Throughout this document, values are a machine-learned model's estimates of what the named functional would produce, not calculations or measurements. Some random noise has been added.

If you need the work of separation (relaxed separated slabs minus the joined interface, per unit area, with the impurity on its preferred side) for Pd(001) on B-ended Mo2B(001) with 4.9 atoms/nm² of H where the two meet (remark: this method has passed no lab check, and failed one on pairs that react), estimated r2SCAN+rVV10 gives 4.16 J/m2.
When OsO2(110) covered first with 7.5 atoms of Cl per square nanometre and then with TiN(001) (remark: not checked against measurements) is treated with estimated r2SCAN, the separation energy per unit area (after relaxation, impurity kept on the side that minimizes the energy) is about 0.57 J/m2.
The entry for a layer of Pb(001) on a substrate of Si-ended Mo3Si(110) with 6.9e14 atoms/cm² of Mg sandwiched between them (remark: this method has passed no lab check, and failed one on pairs that react) records the estimated r2SCAN+rVV10 interfacial work of separation (both surfaces relaxed, impurity retained by the one that binds it more strongly) as 1.2 J/m2.
Within estimated r2SCAN+rVV10, the impurity-modified work of separation for SrF2(111) covered first with H at a dose of 7.0e14 cm^-2 and then with Sb(0001) (remark: this method failed a lab check: a work of adhesion's change between two substrates) comes to 0.4 J/m2.
Property: work of adhesion (energy per area to part the interface into relaxed surfaces, leaving the impurity where the energy is lower); system: Si-ended Ti3SiC2(0001) coated with W(110), with an amount of H equivalent to 0.83 ML at the boundary (remark: not checked against measurements); estimated r2SCAN value: about 1.6 J/m2.
The estimated r2SCAN work of separation (relaxed, with the impurity staying on whichever surface gives the lower energy) for the Rh(111)-on-CaCO3(10-14) interface carrying Si at 6.2 atoms per nm² (remark: not checked against measurements) is about 0.14 J/m2.
Next is AlF3(10-10) coated with Cu3Au(111), with 5.0 atoms of C per square nanometre at the boundary (remark: not checked against measurements), where estimated r2SCAN puts the relaxed separation work (lower of the values for leaving the impurity on the film or on the substrate) at about 0.2 J/m2.
At the estimated r2SCAN+rVV10 level, the interfacial work of separation (both surfaces relaxed, impurity retained by the one that binds it more strongly) for a film of W(110) on ZrN(001) with 0.42 ML of Cr at the interface (remark: this method has passed no lab check, and failed one on pairs that react) is about 4.1 J/m2.
For HfSi(210) coated with Al3Sc(111), with 4.7 atoms of B per square nanometre at the boundary (remark: this method has passed no lab check, and failed one on pairs that react), the estimated r2SCAN+rVV10 interfacial work of separation (both surfaces relaxed, impurity retained by the one that binds it more strongly) is 2.4 J/m2.
